{"formula": "KB21H18", "sg": "C2", "xc": "ML-DFT (r2SCAN)", "ionic permittivity": 0.90}
{"formula": "Mg2TeS", "sg": "P3m1", "xc": "ML-r2SCAN and r2SCAN+rVV10", "ionic permittivity": 2.54}
{"formula": "VSi10N2H8F3", "sg": "I222", "xc": "ML-r2SCAN+rVV10 and HSE06", "ionic permittivity": 1.62}
{"formula": "Ba2Gd(BTe3)2Cl", "sg": "P21/m", "xc": "ML-r2SCAN and HSE06", "ionic permittivity": 5.8}
{"formula": "Mg2SeS", "sg": "P3m1", "xc": "ML-r2SCAN and r2SCAN+rVV10", "ionic permittivity": 2.48}
{"formula": "Bi2SeS2", "sg": "R-3m", "xc": "ML-r2SCAN and r2SCAN+rVV10", "ionic permittivity": 50}
{"formula": "Nd2SeS2", "sg": "P-3m1", "xc": "ML-r2SCAN and r2SCAN+rVV10", "ionic permittivity": 9.4}
{"formula": "C2H10N2OS3W", "sg": "P2_1/c", "xc": "ML-DFT (r2SCAN)", "ionic permittivity": 2.11}
{"formula": "Fe3Ge2O8", "sg": "P212121", "xc": "ML-r2SCAN+U and HSE06", "ionic permittivity": 8.1}
{"formula": "TmAgTe2", "sg": "R-3m", "xc": "ML-r2SCAN and r2SCAN+rVV10", "ionic permittivity": 9.9}
{"formula": "NpZnRbS3", "sg": "Cmcm", "xc": "ML-r2SCAN and r2SCAN+rVV10", "ionic permittivity": 5.6}
{"formula": "CrMgSrP2S8", "sg": "I-4m2", "xc": "ML-r2SCAN+U and HSE06", "ionic permittivity": 4.58}